Output of a DFT surrogate for known or invented materials (not first-principles results).

amorphous 65.1SiO2–20.5Y2O3–14.5MgO (mol%) | ML-HSE06 (remark: a learned potential made the glass) | predicted gap with tail states: 5.71 eV
amorphous P0.7Nd0.3O1.89N0.21 on a 4H-SiC substrate | ML-r2SCAN with hybrid band edges (remark: a learned potential made the glass; this method failed a lab check; 4f levels left out) | conduction band lineup (P0.7Nd0.3O1.89N0.21 measured from 4H-SiC): 3.38 eV
Li3Yb(PO4)2 [P1, #1] | ML-HSE06 | predicted energy gap: 4.54 eV
Li2CdTiO4 [Pmn2_1, #31] | ML-r²SCAN (remark: without LO-TO splitting) | maximum zone-center phonon frequency (no LO-TO splitting): 772 cm^-1
AcRhO3 [Pm-3m], neutral Ac vacancy, Ac-rich | ML-r²SCAN | formation enthalpy: 8.93 eV
Zn2H7Rh7 [Pm-3m, #221] | ML-HSE06 | predicted energy gap: 0.00 eV
AuZn(111) (Pm-3m)/SiO2(10-10) (P3_221) | ML-r2SCAN+rVV10 with HSE06 band edges (remark: this method failed a lab check) | electron barrier height: 3.87 eV
Ga0.3125In0.6875As/In0.5Al0.5As0.5Sb0.5 heterostructure on GaAs(001) | ML-HSE06 with spin–orbit coupling (remark: this method failed a lab check) | conduction band lineup (In0.5Al0.5As0.5Sb0.5 measured from In0.6875Ga0.3125As): 0.62 eV
YSi3B4Mo3W3 [I4/m, #87] | ML-r²SCAN | plasma energy: 2.92 eV
Mg2TlS3 [Immm, #71] | ML-r²SCAN | incompressibility: 64 GPa
Ba2Pt3O8 [C2/m, #12] | ML-HSE06 | ε_inf: 4.76
amorphous H61Si16B23 (2.982 g/cm3) | ML-r2SCAN+rVV10 (remark: a learned potential made the glass) | formation energy per atom: 0.21 eV per atom